Surrogate-model predictions for known or invented materials

| compound | functional | density [g cm⁻³] |
|---|---|---|
| SrO-TiO$_2$-SiO$_2$ glass (31 mol% TiO$_2$ and 23 mol% SiO$_2$, balance SrO) | an ML model of a learned potential | 3.96 |
| amorphous As51Al49 oxide | an ML model of a learned potential | 3.28 |
| amorphous Ge11As9Ga16Se42S22 | an ML model of a learned potential | 3.95 |
| Al$_2$O$_3$-TiO$_2$-Y$_2$O$_3$ glass (27.6 mol% TiO$_2$ and 14.7 mol% Y$_2$O$_3$, balance Al$_2$O$_3$) | an ML model of a learned potential | 3.63 |
| Mg$_{0.88}$Si$_{0.12}$O$_{1.12}$ glass | an ML model of a learned potential | 2.89 |
| amorphous Ti46Si34Al20 oxide | an ML model of a learned potential | 3.09 |
| S$_9$Sb$_{20}$Se$_{60}$Si$_{11}$ glass | an ML model of a learned potential | 4.25 |
| Al$_2$O$_3$-MgO-SiO$_2$ glass (30 mol% SiO$_2$ and 25 mol% Al$_2$O$_3$, balance MgO) | an ML model of a learned potential | 2.73 |
| Ge$_{41}$S$_{19}$Sb$_{16}$Te$_{24}$ glass | an ML model of a learned potential | 4.93 |
| amorphous Bi14Si17Te69 | an ML model of a learned potential | 5.05 |
| Si$_{0.6}$Al$_{0.32}$La$_{0.08}$O$_x$N$_y$ glass (N/(N+O) = 0.35) | an ML model of a learned potential | 3.14 |
| Sb$_{18}$Se$_{82}$ glass | an ML model of a learned potential | 4.69 |
| Si$_{0.9}$La$_{0.06}$Ta$_{0.04}$O$_x$N$_y$ glass (N/(N+O) = 0.17) | an ML model of a learned potential | 2.86 |
| amorphous As78Y22 oxynitride with 11% N | an ML model of a learned potential | 4.18 |
| SiO$_2$-La$_2$O$_3$ glass (27.4 mol% La$_2$O$_3$, balance SiO$_2$) | an ML model of a learned potential | 4.21 |
| Ta$_2$O$_5$-Al$_2$O$_3$-SiO$_2$-Sc$_2$O$_3$ glass (27.6 mol% SiO$_2$, 25.9 mol% Al$_2$O$_3$ and 9.5 mol% Sc$_2$O$_3$, balance Ta$_2$O$_5$) | an ML model of a learned potential | 5.04 |